Estimates from a network trained on simulations for real and hypothetical materials:

compound	symmetry	method	estimated bandgap energy [eV]
silver beryllium tin sulfide Ag<sub>2</sub>BeSnS<sub>4</sub>	I-4	ML-HSE06+D3	2.1